Machine-learning estimates, not calculations

monoclinic HfO2 [P21/c], B on Hf's site next to Si on Hf's site by estimated hybrid DFT (HSE06) (remark: shallow levels aren't counted) → (-3/-4) charge transition level above the VBM 5.56 eV
θ-Al2O3, Mg_Al–Co_i pair by ML-hybrid DFT (HSE06) (remark: shallow levels aren't counted) → (+1/0) charge transition level above the VBM 3.02 eV
HfZrO4 [Pc], Fe_Zr–N_i pair, an ordered alloy by surrogate hybrid DFT (HSE06) (remark: shallow levels aren't counted) → (+4/+3) charge transition level above the VBM 0.73 eV
baddeleyite (ZrO2), Ba_Zr–Mg_Zr pair by ML-estimated hybrid DFT (HSE06) (remark: shallow levels aren't counted) → (-2/-4) charge transition level above the VBM 2.48 eV
C [Fd-3m], B on C's site next to interstitial Ni by ML-hybrid DFT (HSE06) (remark: shallow levels aren't counted) → (0/-1) charge transition level above the VBM 3.59 eV
4H-SiC, Al_Si–Be_i pair by surrogate hybrid DFT (HSE06) (remark: shallow levels aren't counted) → (+1/-1) charge transition level above the VBM 2.67 eV
cassiterite (SnO2), Ca_Sn–Na_i pair by ML-hybrid DFT (HSE06) (remark: shallow levels aren't counted) → (0/-1) charge transition level above the VBM 0.8 eV
bixbyite In2O3, Ag_In–W_In pair by ML-estimated hybrid DFT (HSE06) (remark: shallow levels aren't counted) → (+3/+2) charge transition level above the VBM 0.11 eV
diamond cubic Si, Cu_i–Mn_i pair by ML-hybrid DFT (HSE06) (remark: shallow levels aren't counted) → (+2/+1) charge transition level above the VBM 0.52 eV
hexagonal GaN, Mg_Ga–V_Ga pair by estimated hybrid DFT (HSE06) (remark: shallow levels aren't counted) → (-3/-4) charge transition level above the VBM 2.92 eV
alpha-quartz SiO2, Al_Si–O_i pair by ML-estimated hybrid DFT (HSE06) (remark: shallow levels aren't counted) → (0/-1) charge transition level above the VBM 2.78 eV
anatase TiO2, Sb_Ti–Y_Ti pair by ML-predicted hybrid DFT (HSE06) (remark: shallow levels aren't counted) → (+2/+1) charge transition level above the VBM 0.85 eV
wurtzite AlN [P63mc], Fe on Al's site next to Na on Al's site by surrogate hybrid DFT (HSE06) (remark: shallow levels aren't counted) → (0/-1) charge transition level above the VBM 1.18 eV